Crystal	Space group	Theory	Universal anisotropy index
tetragonal calcium cobalt tin germanide (CaCo₄Sn₂Ge₄)	I4̄2m	ML-r²SCAN	0.4
Sr2Rh2Al3	C2/m	ML-r²SCAN	1.4
hexagonal manganese platinum carbide (Mn₄PtC₃)	P6₃/mmc	ML-r²SCAN	0.25
Sr2Pd3Ga4In	P1	ML-r²SCAN	0.9
monoclinic gallium selenide (Ga₂Se₅)	C2/m	ML-r2SCAN+rVV10	3
hexagonal intermetallic SmZnIn	P6₃/mmc	ML-r²SCAN	0.4
CaPdZn2Si	Imm2	ML-r²SCAN	0.7
rhombohedral Al9 Co1 P2	R3̄m	ML-r²SCAN	0.3
Sr2Fe3GeSbAs2Pt8	I-4m2	ML-r2SCAN+rVV10	0.7
orthorhombic intermetallic Sc₃In₅	Cmmm	ML-r²SCAN	0.17
monoclinic Ge1 In12 Ra3 Se22	P2₁	ML-r2SCAN+rVV10	0.4
C9H13ClSO2P	P-1	ML-r2SCAN+rVV10	3
SrZnMn(AsO4)2	P-1	ML-r2SCAN+U	0.8
triclinic B2 Ni1 S6 Sr2	P1̄	ML-r2SCAN+rVV10	4
ScNi23B6IrRh2C	Pmmn	ML-r²SCAN	0.10
hexagonal Cl2 Eu7 F12	P6̄	ML-r²SCAN	0.08
rhombohedral intermetallic BaPd₂Zn	R3̄m	ML-r²SCAN	0.8
Sc6GeSe2S3	C2/m	ML-r²SCAN	0.6
tetragonal Ba4 Bi8 Se3 Sn2 Y6	P4/mmm	ML-r2SCAN+rVV10	0.8
orthorhombic B6 Er3 Ir7 Mn1 Zn2	Cmm2	ML-r²SCAN	0.20
LaMg4Zn	Pmma	ML-r²SCAN	2.6
tetragonal intermetallic YZrAg₄	P4/mmm	ML-r²SCAN	2.7
tetragonal intermetallic Cd₆TiBi	P4/mmm	ML-r²SCAN	0.8
orthorhombic tantalum cobalt silicide (Ta₄CoSi)	Cmmm	ML-r²SCAN	0.24
tetragonal intermetallic IrAuIn₄	P4/mmm	ML-r²SCAN	0.07
tetragonal Cu2 Se4 Si1 Sr1	I4̄2m	ML-r²SCAN	0.8
orthorhombic intermetallic Sn₅Zn₃	Cmmm	ML-r²SCAN	3
triclinic intermetallic KYZrIn₆	P1̄	ML-r²SCAN	1.0
hexagonal intermetallic Sr₂Mg₆Al₃	P6̄2m	ML-r²SCAN	0.3
monoclinic gadolinium chromium boride (Gd₂Cr₃B₆)	C2/c	ML-r²SCAN	0.16
PdGe15Te8Se8	R3m	ML-r²SCAN	1.9
tetragonal intermetallic Rh₂CuTa	I4/mmm	ML-r²SCAN	1.0